These calculated values have been blurred a little, so none is exact.

Approximate DFT-r2SCAN interfacial segregation energy relative to bulk In0.5Al0.5As for Ge replacing Al, Ga or In at the interface of In0.5Al0.5As grown on (001) In0.5Ga0.5As (1.44×10¹⁴ per cm²): about -0.1 eV.
Within the approximate DFT-r2SCAN approximation, the E_seg (from bulk Si) for the Si0.75Ge0.25/Si(110) heterostructure with an interfacial Ge or Si atom replaced by S (0.6×10¹⁴ per cm²) (remark: the alloy is an ordered stand-in) takes the value about -0.05 eV.
The approximate DFT-r2SCAN result for the interfacial segregation energy relative to bulk GaP of the hydrogen interstitial defect at the interface formed by GaP on the (001) face of silicon (1.69×10¹⁴ per cm²) is about -0.44 eV.
Approximate DFT-HSE06 | Mn substituting for Al or Ga at the AlN/GaN(0001) interface (2.85×10¹⁴ per cm²) (remark: a nearly equal site gives another shift) | interfacial segregation energy relative to bulk AlN | 0.06 eV
The approximate DFT-r2SCAN functional places the interfacial segregation energy relative to bulk Al0.25Ga0.75As for Te in place of As at the interface of Al0.25Ga0.75As on GaAs(001) (0.78×10¹⁴ per cm²) at 0.0 eV.
The approximate DFT-r2SCAN number for the interfacial segregation energy relative to bulk GaAs of F_i at the Al0.25Ga0.75As/GaAs(001) heterointerface (0.78×10¹⁴ per cm²) is about -0.5 eV.
For the interfacial segregation energy relative to bulk AlN of AlN on (0001) GaN with As substitution for N at the interface (0.71×10¹⁴ per cm²), approximate DFT-r2SCAN yields -1.44 eV.
Note that the approximate DFT-r2SCAN E_seg (from bulk Si) for an interfacial C_Ge or C_Si defect in the Ge/Si(001) heterostructure (0.84×10¹⁴ per cm²) is -0.04 eV.
As for the Si0.75Ge0.25/Si(110) heterostructure with an interfacial Ge or Si atom replaced by Pb (0.6×10¹⁴ per cm²) (remark: the alloy is an ordered stand-in), the E_seg (from bulk Si) with approximate DFT-r2SCAN comes out at about -0.03 eV.
Within the approximate DFT-HSE06 approximation, the interfacial segregation energy relative to bulk Si0.5Ge0.5 for the fluorine interstitial defect at the interface formed by Si0.5Ge0.5 on the (110) face of silicon (1.19×10¹⁴ per cm²) (remark: the alloy is an ordered stand-in) takes the value about 0.00 eV.
Result for interstitial Cu at the Si/Si0.75Ge0.25(001) interface (0.83×10¹⁴ per cm²) (remark: the alloy is an ordered stand-in), approximate DFT-r2SCAN level, E_seg (from bulk Si): -0.05 eV.
Estimated E_seg (from bulk Ge) for an interfacial C_Ge or C_Si defect in the Ge/Si(111) heterostructure (1.95×10¹⁴ per cm²) (approximate DFT-HSE06): about -0.29 eV.
Method: approximate DFT-r2SCAN; property: interfacial segregation energy relative to bulk Si0.75Ge0.25; structure: interstitial H at the Si/Si0.75Ge0.25(001) interface (0.83×10¹⁴ per cm²) (remark: the alloy is an ordered stand-in); value: -0.12 eV.
Approximate DFT-HSE06 interfacial segregation energy relative to bulk In0.25Ga0.75N for In0.25Ga0.75N on (0001) GaN with C substitution for N at the interface (2.85×10¹⁴ per cm²): about -0.03 eV.
The approximate DFT-r2SCAN value of the interfacial segregation energy relative to bulk Al0.5Ga0.5As for Mg in place of Al or Ga at the interface of Al0.5Ga0.5As on GaAs(001) (0.78×10¹⁴ per cm²) is -0.04 eV.
Within the approximate DFT-r2SCAN approximation, the interfacial segregation energy relative to bulk Si0.5Ge0.5 for the Si0.5Ge0.5/Si(111) heterostructure with an interfacial Ge or Si atom replaced by Zn (0.65×10¹⁴ per cm²) (remark: the alloy is an ordered stand-in) takes the value about 0.05 eV.
Density functional theory with approximate DFT-HSE06 puts the E_seg (from bulk Si) for substitutional Pb on Ge or Si sites at the Si/Si0.75Ge0.25(001) heterointerface (1.66×10¹⁴ per cm²) (remark: the alloy is an ordered stand-in) at about -0.04 eV.
